Estimated by a model fitted to DFT

P41212 TeO2(100) on R-3c ZnCO3(10-14) / estimated r2SCAN+rVV10 / work of separation W_sep 0.51 J m⁻²
I41/amd ScPO4(110) on P212121 BaSiO3(001) / estimated r2SCAN+rVV10 / work of separation W_sep 0.7 J m⁻²
tetragonal Cr5B3(101)/cubic KH(110) junction / estimated r2SCAN+rVV10 (remark: this method failed a lab check: work of separation) / work of separation W_sep 1.34 J m⁻²
P63/mmc Ti(0001) on C2/m TaSb2(20-1) / estimated r2SCAN+rVV10 / work of separation W_sep 3.03 J m⁻²
cubic HfIr3(110)/cubic Li3Sb(110) junction / estimated r2SCAN+rVV10 (remark: this method failed a lab check: work of separation) / work of separation W_sep 2.66 J m⁻²
Fd-3m TiW(110) [bcc (110)] on R-3m CuInO2(01-12) / estimated r2SCAN+rVV10 (remark: this method failed a lab check: work of separation) / work of separation W_sep 3.12 J m⁻²
cubic YAg(110)/hexagonal Ti(10-11) junction / estimated r2SCAN+rVV10 / work of separation W_sep 2.76 J m⁻²
rhombohedral MgTiO3(0001)/SiO2(101) (I-42d) junction / estimated r2SCAN+rVV10 / work of separation W_sep 1.23 J m⁻²
monoclinic CuAl(001)/monoclinic NdS2(100) junction / estimated r2SCAN+rVV10 (remark: this method failed a lab check: work of separation) / work of separation W_sep 1.42 J m⁻²
I41md NbP(001) on Pnma Ni2Si(100) / estimated r2SCAN+rVV10 / work of separation W_sep 4.33 J m⁻²
W(100) (Im-3m)/trigonal CaCd2Sb2(0001) junction / estimated r2SCAN+rVV10 (remark: this method failed a lab check: work of separation) / work of separation W_sep 2.59 J m⁻²
cubic Ir(111)/SiO2(101) (P41212) junction / estimated r2SCAN+rVV10 (remark: this method failed a lab check: work of separation) / work of separation W_sep 2.22 J m⁻²